ML-r2SCAN meta-GGA gives orthorhombic Al9 Ga2 Mn5 Sr5 Y2 (Immm) an elastic tensor component C44 of 38.7 GPa. ML-r2SCAN meta-GGA predicts that monoclinic Ag1 Au11 Ca1 Cu2 (C2/m) has an elastic tensor component C44 of 22.5 GPa. ML-r2SCAN meta-GGA predicts that double perovskite Ba2MgReO6 has an elastic tensor component C44 of 89.1 GPa. ML-r2SCAN+U predicts that monoclinic Bi2 Ni1 S6 Ti1 (P21/c) has an elastic tensor component C44 of 28.9 GPa.